Estimates, from a fitted model

Columns: ML-estimated C_11 [GPa]; ML-estimated total thermal conductivity [W m⁻¹ K⁻¹]; ML-estimated highest Γ-point phonon frequency [cm-1]
AsOF | 33 2.16 800
Tb2Zr2S7 | 130 1.08 380
YCdNi2 (Fm-3m) | 140 31.3 220
Tl2Au5F21 | 42 0.97 630
LiBrO3 | 67 1.43 820
Fe0.87Ni0.13 | 200 64 310
Rb2Sr3Nb2Br3F15 | 50 0.72 660
CaYb2Mn5H6O17 | 250 2.51 1700
KGaTe2 | 33 1.27 230
tetragonal DyCo2B2C (I4/mmm) | 320 24.0 1000
SSb | 48 1.44 300
HoNi1.2Co0.8B2C (I4/mmm) | 310 21.9 1000
GaAsS4 | 42 2.74 440
Sm6CrO12 | 220 2.08 730
Ho2Zr2O7 | 320 1.92 790
NdY2Pt | 80 3.79 160
Ti0.97Ni0.03C0.91 (Fm-3m) | 500 37.1 620
FeMn3 | 160 12.8 290
CsTl3F4 | 35 0.57 270
Li2VGa | 72 20.3 420
KZnAlGa2Sb4 | 64 1.61 300
La1.95Pr0.05C3.025 | 150 2.85 1200
potassium calcium chloride | 50 1.88 270
BaNaF3 | 100 2.69 340
cubic (NH4)2PtBr6 (Fm-3m) | 22 1.19 2300
Ce0.18Y0.82 | 61 8.8 150
NbNi2Ge | 210 10.0 230
Na0.99Fe0.27Ni0.73O2 (R-3m) | 220 4.42 580
Yb1.5Er0.5O3 | 250 4.36 650
cubic lithium chlorate (P213) | 52 1.64 1000
Ca2Er3AsI10 | 39 0.61 210
YbGa3 | 120 29.9 220